Neural-network predictions

With ML-r²SCAN, we obtain for LaSi<sub>16</sub>C<sub>2</sub> (space group C2) a second-order elastic constant C<sub>13</sub> of 55 GPa.
With ML-r2SCAN+rVV10 and r2SCAN, we obtain for Cs2Pb2Te2Se (space group C2/m) a second-order elastic constant C<sub>13</sub> of 12 GPa.